{"formula": "amorphous Hf50Al38Zr12 oxide", "xc": "ML-r²SCAN+rVV10", "remark": "a learned potential made the glass", "average cation coordination number": 5.79}
{"formula": "melt-quenched amorphous 59BaO·41ZrO₂", "xc": "ML-r²SCAN+rVV10", "remark": "a learned potential made the glass", "average cation coordination number": 6.13}
{"formula": "MgYON glass (32.5 at.% Mg, 14.6 at.% Y, 49.7 at.% O and 3.2 at.% N)", "xc": "ML-r²SCAN+rVV10", "remark": "a learned potential made the glass", "average cation coordination number": 4.99}
{"formula": "melt-quenched amorphous 86TeO₂·14PbO", "xc": "ML-r²SCAN+rVV10", "remark": "a learned potential made the glass", "average cation coordination number": 4.37}
{"formula": "amorphous Ni70La30 oxynitride with 30% N", "xc": "ML-r²SCAN+rVV10", "remark": "a learned potential made the glass", "average cation coordination number": 5.19}
{"formula": "amorphous Al80Ni20 oxide", "xc": "ML-r²SCAN+rVV10", "remark": "a learned potential made the glass", "average cation coordination number": 4.62}
{"formula": "amorphous Sc35Al34La31 oxide", "xc": "ML-r²SCAN+rVV10", "remark": "a learned potential made the glass", "average cation coordination number": 5.65}
{"formula": "amorphous Nb86Ag7In7 oxide", "xc": "ML-r²SCAN+rVV10", "remark": "a learned potential made the glass", "average cation coordination number": 5.59}
{"formula": "melt-quenched amorphous 62.6In₂O₃·37.4GeO₂", "xc": "ML-r²SCAN+rVV10", "remark": "a learned potential made the glass", "average cation coordination number": 5.42}
{"formula": "amorphous Sr80Cu20 oxynitride with 5% N", "xc": "ML-r²SCAN+rVV10", "remark": "a learned potential made the glass", "average cation coordination number": 5.34}
{"formula": "amorphous Hf44Ni35B21 oxynitride with 24% N", "xc": "ML-r²SCAN+rVV10", "remark": "a learned potential made the glass", "average cation coordination number": 5.04}
{"formula": "melt-quenched amorphous 76.7SiO₂·12.8Na₂O·3.5P₂O₅·7BaO", "xc": "ML-r²SCAN+rVV10", "remark": "a learned potential made the glass", "average cation coordination number": 4.41}